LiCa₂GeIr₂O₁₀ (P2₁/c, No. 14)
functional: ML-DFT (r2SCAN)
estimated bandgap energy: 0.11 eV